Surrogate-model predictions

compound	case	theory	binding energy (positive if they attract) (Na_Hf(-3) + N_i(+1) → Na_Hf–N_i(-2)) [eV]
monoclinic hafnium dioxide	N–Na complex (N<sub>i</sub>–Na<sub>Hf</sub>)	ML-HSE06	1.84